Estimates for ideal, clean interfaces

tetragonal MnIr(110)/cubic VH2(111) junction / estimated r²SCAN+rVV10 / work of separation 3.6 J m⁻²
hexagonal Ti(10-11)/orthorhombic YAlO3(100) junction / estimated r²SCAN+rVV10 (remark: this method failed a lab check: work of separation) / work of separation 2.6 J m⁻²
cubic Nb3Ge(100)/cubic AgBr(100) junction / estimated r²SCAN+rVV10 (remark: this method failed a lab check: work of separation) / work of separation 1.9 J m⁻²
cubic Co2MnGa(110)/orthorhombic CoGe2(111) junction / estimated r²SCAN+rVV10 / work of separation 3.1 J m⁻²
face-centered cubic Au(100)/face-centered cubic Rh(111) junction / estimated r²SCAN+rVV10 / work of separation 3.2 J m⁻²
Cmcm HfSi2(010) on Im-3m Cr(111) / estimated r²SCAN+rVV10 / work of separation 4.2 J m⁻²
cubic RuAl(110)/orthorhombic Mo2C(101) junction / estimated r²SCAN+rVV10 / work of separation 4.3 J m⁻²
Ni(001)/Ti-terminated Mn5Si3-structured Ti5Si3(0001) / estimated r²SCAN+rVV10 (remark: this method has passed no lab check, and failed one on pairs that react) / work of separation 4.8 J m⁻²
Pm-3m LaB6(111) on R-3 CaPdF6(11-20) / estimated r²SCAN+rVV10 (remark: this method failed a lab check: work of separation) / work of separation 2.4 J m⁻²
tetragonal Fe2B(001)/orthorhombic ZnSiN2(010) junction / estimated r²SCAN+rVV10 (remark: this method failed a lab check: work of separation) / work of separation 3.2 J m⁻²
Ir(111)/calcite-structured MgCO3(10−14) / estimated r²SCAN+rVV10 (remark: this method failed a lab check: a work of adhesion's change between two substrates) / work of separation 0.6 J m⁻²
ilmenite-type CaSnO3(01-12)/hexagonal GaN(10-10) junction / estimated r²SCAN+rVV10 / work of separation 1.3 J m⁻²
tetragonal Sn(110)/cubic AuZn(111) junction / estimated r²SCAN+rVV10 / work of separation 1.6 J m⁻²
tetragonal BiOBr(001)/tetragonal LaCuOSe(102) junction / estimated r²SCAN+rVV10 / work of separation 0.5 J m⁻²
orthorhombic PtO2(010)/orthorhombic Sr2PdO3(001) junction / estimated r²SCAN+rVV10 / work of separation 1.3 J m⁻²
orthorhombic CuTe(001)/hexagonal Hf3Al3C5(0001) junction / estimated r²SCAN+rVV10 / work of separation 1.5 J m⁻²
cubic ScSe(100)/rhombohedral RbLaS2(10-11) junction / estimated r²SCAN+rVV10 (remark: this method failed a lab check: work of separation) / work of separation 0.3 J m⁻²
rhombohedral Bi(01-15)/ζ-Fe2N-type W2C(010) junction / estimated r²SCAN+rVV10 / work of separation 2.5 J m⁻²
cubic Pd3Sn(111)/cubic Ge(110) junction / estimated r²SCAN+rVV10 (remark: this method failed a lab check: work of separation) / work of separation 2.2 J m⁻²
cubic LaTe(100)/orthorhombic RuAs2(101) junction / estimated r²SCAN+rVV10 (remark: this method failed a lab check: work of separation) / work of separation 2.1 J m⁻²
P63mc CdS(10-10) on P4/nbm BaAl2Te4(100) / estimated r²SCAN+rVV10 / work of separation 0.3 J m⁻²
body-centered cubic W(110)/α-Tl(10-10) junction / estimated r²SCAN+rVV10 / work of separation 2.1 J m⁻²
Pnma SrNbO3(010) on Cmcm Sr3Sn2O7(100) / estimated r²SCAN+rVV10 (remark: this method failed a lab check: work of separation) / work of separation 3 J m⁻²
antifluorite K2Te(111)/orthorhombic perovskite BaTiO3(010) junction / estimated r²SCAN+rVV10 / work of separation 0.3 J m⁻²